Within an ML model of a dielectric-dependent hybrid+SOC, the KTaxSb1−xO3 (x = 0.25)/AgTaO3 heterojunction (substrate: BaTiO3(001)) (remark: this method failed a lab check) is found to have a valence band offset E_v(KTa0.25Sb0.75O3) − E_v(AgTaO3) of -1.00 eV.
Within an ML model of a dielectric-dependent hybrid+SOC, the β-(AlxGa1−x)2O3 (x = 0.375)/β-(InxGa1−x)2O3 (x = 0.125) heterojunction (substrate: β-In0.25Ga1.75O3(−201)) (remark: this method failed a lab check) is found to have a valence band offset E_v(β-Al0.75Ga1.25O3) − E_v(β-In0.25Ga1.75O3) of -0.14 eV.
Within an ML model of a dielectric-dependent hybrid+SOC, the PbSnxTi1−xO3 (x = 0.75)/SrxPb1−xHfO3 (x = 0.5) heterojunction (substrate: CaZrO3(001)) (remark: this method failed a lab check) is found to have a valence band offset E_v(PbSn0.75Ti0.25O3) − E_v(Sr0.5Pb0.5HfO3) of -0.20 eV.
β-In0.5Ga1.5O3/β-In0.25Ga1.75O3 on β-Ga2O3(010) was studied in an ML model of a dielectric-dependent hybrid+SOC (remark: this method failed a lab check), where its valence band offset E_v(β-In0.5Ga1.5O3) − E_v(β-In0.25Ga1.75O3) equals 0.08 eV.